A fitted model's guesses for materials that may not exist (not simulated directly):

| formula | symmetry | system | method | remark | result |
|---|---|---|---|---|---|
| BaO2 | C2/c, #15 | C dopant on an O site (C_O) | ML-DD-RSH-CAM | further charges may be stable | transition level above valence band (0/-1) 5.1 eV |
| AsCuP | P21/c, #14 | (102) facet | ML-RPBE | - | adsorption energy of H by RPBE -0.4 eV |
| Al3Mg–ZrO2 interface, with 4.5 O/nm² at the interface | - | - | ML-r2SCAN meta-GGA | a learned potential made the glass | unrelaxed work of separation 3.3 J/m² |
| BiF3Fe2O12W3 | Pnma, #62 | temperature: 300 K | ML-r²SCAN+U | - | isotopically pure lattice thermal conductivity 1.8 W/(m K) |
| Ba6Fe5O15 | R32 | - | ML-PBEsol+U | - | static permittivity 24 |
| CuScZr2 | P4mm, #99 | - | ML-r2SCAN meta-GGA | - | bulk modulus 90 GPa |
| Al8As7N | F-43m, #216 | paired As-on-Al and Al-on-As antisites, charge: 0 | ML-r2SCAN meta-GGA | - | energy to exchange two nearby atoms 3.1 eV |
| glassy Nb0.89Ba0.11O2.335 | - | - | ML-r²SCAN with HSE06's shift | a learned potential made the glass; this method failed a lab check | predicted Tauc gap 4.2 eV |
| EuSi2 on CdTe(001) | - | - | ML-r2SCAN meta-GGA | - | interface energy -0.4 J/m² |
| ordered Mg0.25Zn0.75S | P-43m, #215 | Fe dopant on a Mg site (Fe_Mg) | ML-HSE06 hybrid DFT | further charges may be stable | transition level above valence band (+1/0) 1.0 eV |
| Ba2CuS5Sn | Cmc21, #36 | - | ML-r²SCAN+rVV10 | - | plasma frequency 1.5 eV |
| TbZn3 | P63/mmc, #194 | (0001) facet | ML-r2SCAN meta-GGA | - | work function 3.7 eV |
| AgInS4Zr | P4122, #91 | - | ML-r²SCAN+rVV10 | - | energy of formation -1.1 eV/atom |
| PuTe3 | P21/m | (001) surface | ML-r²SCAN+D4 | - | surface energy 0.1 J/m2 |
| GaN3SnSr2 | Pnma, #62 | N-site vacancy (V_N) | ML-HSE06 hybrid DFT | further charges may be stable | transition level above valence band (0/-1) 1.9 eV |
| crystalline Ti3W on amorphous Al2O3 | - | - | ML-r2SCAN meta-GGA | a learned potential made the glass; this method failed a lab check | effective work function 3.8 eV |